1. Ta on 6H-SiC(000-1): ML-r2SCAN with HSE06 band edges (remark: this method failed a lab check) electron barrier 0.57 eV
2. YCu5 in contact with Si(110), with segregated Be: ML-r2SCAN with HSE06 band edges (remark: this method failed a lab check) electron barrier 0.46 eV